Neural-network predictions for known or invented materials

BRhSe3 in Pnma
functional: ML-r²SCAN
electron effective mass: 0.88 m0

NiSc2TeO6 in C2/c
functional: ML-r2SCAN+U
electron effective mass: 2.31 m0

AlAs4NaSi2 in I-4
functional: ML-r²SCAN
electron effective mass: 0.36 m0

As2Cl3Hg3Tl in Pbcm
functional: ML-r2SCAN+rVV10
electron effective mass: 0.29 m0

CdOsTeO6 in P312
functional: ML-r²SCAN
electron effective mass: 3.3 m0

Pt2RbS3 in R-3m
functional: ML-r²SCAN
electron effective mass: 0.51 m0

ZnSmF5 in P-1
functional: ML-r²SCAN
electron effective mass: 0.58 m0

AgAs2Rb5 in I41/amd
functional: ML-r2SCAN+rVV10
electron effective mass: 0.253 m0

GeO8ThZr2 in Cm
functional: ML-r²SCAN
electron effective mass: 2.8 m0

C8H3Te2Br4MnO3 in P-1
functional: ML-r2SCAN+rVV10
electron effective mass: 3.7 m0

ScTe3Y in Cm
functional: ML-r2SCAN+rVV10
electron effective mass: 0.57 m0

Ag3Al2GaS12Si3 in P-1
functional: ML-r²SCAN
electron effective mass: 0.52 m0

U3S6Br4Cl2 in C2/m
functional: ML-r2SCAN+rVV10
electron effective mass: 20.6 m0

CaGaN3Si in P21
functional: ML-r²SCAN
electron effective mass: 0.50 m0

KY(SeO4)2·H2O in P21/c
functional: ML-r²SCAN
electron effective mass: 0.63 m0

Ag2Br9Cl3GeHg3Li2 in P-1
functional: ML-r²SCAN
electron effective mass: 0.64 m0

CuO4Se in P21/c
functional: ML-r²SCAN
electron effective mass: 9.1 m0

C12H30O24La2 in Cm
functional: ML-r2SCAN+rVV10
electron effective mass: 8.2 m0

Co3Na5O28P7Sb2 in P1
functional: ML-r2SCAN+U
electron effective mass: 1.85 m0

BaF6MgV in P2/m
functional: ML-r2SCAN+U
electron effective mass: 0.56 m0

CuMgO6Ti2 in C2/c
functional: ML-r²SCAN
electron effective mass: 12.2 m0

SrLaCoRuO6 in Pc
functional: ML-r2SCAN+U
electron effective mass: 7.2 m0

AlF6Pt in P-1
functional: ML-r²SCAN
electron effective mass: 8.8 m0

Ca10O26P3V3 in P-1
functional: ML-r²SCAN
electron effective mass: 19.3 m0

Al2As2EuO7 in R32
functional: ML-r²SCAN
electron effective mass: 1.52 m0

CaSc2F8 in I-42m
functional: ML-r²SCAN
electron effective mass: 8.5 m0

Fr3Ba7BC3O13F6 in P63mc
functional: ML-r²SCAN
electron effective mass: 0.74 m0

C6H18F4O2P2Ru in P21/c
functional: ML-r2SCAN+rVV10
electron effective mass: 8.6 m0

GaH5Li2 in Cmcm
functional: ML-r²SCAN
electron effective mass: 0.55 m0

Ba4Sr4Hf3Sb2As2O24 in C2/c
functional: ML-r²SCAN
electron effective mass: 0.52 m0

C4I4O2S in Cm
functional: ML-r2SCAN+rVV10
electron effective mass: 2.33 m0

Ba3Cd3O10PdZn2 in C2
functional: ML-r²SCAN
electron effective mass: 2.04 m0